Estimates for ideal, clean interfaces

tetragonal dimolybdenum nitride (001) grown on cubic Mo3Al2C(100); surrogate r²SCAN+rVV10; work of separation W_sep: 4.4 J/m2
cubic HfMo2(110) grown on cubic Sr3SnO(110); surrogate r²SCAN+rVV10; work of separation W_sep: 1.9 J/m2
hexagonal cadmium(0001) grown on hexagonal nickel antimonide (10-11); surrogate r²SCAN+rVV10; work of separation W_sep: 1.7 J/m2
cubic calcium(100) grown on cubic barium magnesium tungstate (110); surrogate r²SCAN+rVV10 (remark: this method failed a lab check: work of separation); work of separation W_sep: 1.6 J/m2
orthorhombic hafnium digermanide (010) grown on cubic cesium bromide (100); surrogate r²SCAN+rVV10 (remark: this method failed a lab check: work of separation); work of separation W_sep: 0.3 J/m2
tantalum disilicide (11−21)/lithium(110) interface; surrogate r²SCAN+rVV10 (remark: this method has passed no lab check, and failed one on pairs that react); work of separation W_sep: 2.2 J/m2
cubic palladium diarsenide (100) grown on orthorhombic nickel monoboride (110); surrogate r²SCAN+rVV10; work of separation W_sep: 2.2 J/m2
cubic YRh2(110) grown on orthorhombic tantalum(V) nitride (001); surrogate r²SCAN+rVV10 (remark: this method failed a lab check: work of separation); work of separation W_sep: 2.6 J/m2
cubic scandium antimonide (100) grown on hexagonal molybdenum mononitride (10-10); surrogate r²SCAN+rVV10; work of separation W_sep: 1.9 J/m2
monoclinic barium bismuthate (111) grown on orthorhombic silver selenate (011); surrogate r²SCAN+rVV10; work of separation W_sep: 0.9 J/m2
cubic scandium monosulfide (100) grown on tetragonal Cu2ZnGeTe4(001); surrogate r²SCAN+rVV10 (remark: this method failed a lab check: work of separation); work of separation W_sep: 1.1 J/m2
Pm-3m LaAlO3(100) on Pbca ZnAs(100); surrogate r²SCAN+rVV10; work of separation W_sep: 1.3 J/m2